Estimates from a network trained on simulations for real and hypothetical materials (not calculations):

With ML-r2SCAN+rVV10, we obtain for Im-3m Ta (100) deposited on Pnma YScO3 (110) (remark: this method failed a lab check) an ideal work of separation of 2.14 J/m2. Calculations on Rb2Zn3Ge8Au in Pm with ML-DFT-r2SCAN yield a predicted energy gap of 0.00 eV. Calculations on the (221) orthorhombic GaBiSe3 surface in Cmc2_1 (from the bulk band edges) with ML-DFT-HSE06 yield a VBM depth below vacuum of 6.01 eV. Calculations on TiAl(101) on LaB6(111) (calcium hexaboride structure) with ML-r2SCAN+rVV10 (remark: this method failed a lab check) yield an ideal work of separation of 2.48 J/m2.